Machine-learning estimates, not calculations

Compound	Functional	Remark	Work of separation [J m-2]
W₅Si₃ (110) grown on Pb (111)	estimated r2SCAN+rVV10	-	2.25
P42/mnm MnF2(100) on Fm-3m NaF(100)	estimated r2SCAN+rVV10	-	0.49
Ta₂N (11-2-1) grown on NbIr (101)	estimated r2SCAN+rVV10	-	4.61
Cmc21 Ge2ON2(110) on C2/c BiO2(100)	estimated r2SCAN+rVV10	-	1.75
Bi (0001) deposited on SrO (110)	estimated r2SCAN+rVV10	this method failed a lab check: a work of adhesion's change between two substrates	0.62
IrO₂ (100) grown on KPrTe₂ (10-14)	estimated r2SCAN+rVV10	this method failed a lab check: work of separation	1.77
Nb₅B₆ (010) grown on ε-GaSe (0001)	estimated r2SCAN+rVV10	this method failed a lab check: work of separation	1.59
CoPt (001) grown on Sc₂C (0001)	estimated r2SCAN+rVV10	-	3.96